# ML estimates for real and hypothetical materials (not first-principles results)

amorphous Si59Al17Ti17Sc7 oxide by ML-HSE06 (remark: a learned potential made the glass) → predicted band gap including tail states 4.60 eV
non-crystalline Al–Sb–Te–S (12 at.% Al, 3 at.% Sb, 29 at.% Te and 56 at.% S) by ML-r2SCAN with HSE06's shift (remark: a learned potential made the glass; this method failed a lab check) → predicted Tauc gap 0.87 eV
non-crystalline C:H (16 at.% H, density 2.242 g/cm³) by ML-r2SCAN+rVV10 (remark: a learned potential made the glass) → modulus of elasticity in tension 269 GPa
Cmc21 Cs2Se3(110) on R-3m KPrO2(10-14) by ML-r2SCAN+rVV10 with HSE06 band edges (remark: 4f levels left out) → valence band step from the substrate to the film 0.67 eV
(100) MgRb2H4 surface (P21/m) by ML-r²SCAN → surface energy γ 0.18 J m-2
Au(001) on GeO2(110) (rutile structure) by ML-r2SCAN+rVV10 with HSE06 band edges → Φ_Bn 0.50 eV
(112) Pt2ScAs2 surface (P4/nmm) by an ML model of the study of adsorption in HSE06+D4 (starting from r2SCAN's structures) → E_ads of COOH (HSE06+D4) -1.33 eV
non-crystalline Fe–Si (13 at.% Fe and 87 at.% Si, density 3.440 g/cm³) by ML-r2SCAN+rVV10 (remark: a learned potential made the glass) → energy of formation ΔE_f 0.25 eV/atom
Cu8Hf8TeSe7 (P4/n) by ML-r²SCAN → B_0 97 GPa
amorphous Hf40Al41Zr19 oxide by ML-r2SCAN+rVV10 (remark: a learned potential made the glass) → energy of formation ΔE_f -3.52 eV/atom
FeGeF7 (Imma) by ML-PBEsol+U → total (electronic + ionic) dielectric constant 6.6
monolayer BiOI on CuZn(110) by ML-r2SCAN+rVV10 → work of separation without relaxation 0.34 J m-2
crystalline VC electrode on a-Al2O3 by ML-r²SCAN (remark: a learned potential made the glass) → ideal work of separation with unrelaxed surfaces 0.85 J m-2
ordered Cd0.25Mg0.75S (R3m) by ML-r²SCAN → enthalpy of formation -1.42 eV/atom
Bi3Ba5 (P63/mcm), Bi_Ba + Ba_Bi antisite pair, charge: 0 by ML-r2SCAN+rVV10 → antisite pair formation energy (nearby sites) 4.47 eV
non-crystalline LaSiMgOx (La:Si:Mg = 42:40:18) by an ML model of a learned potential → density 4.48 g/cc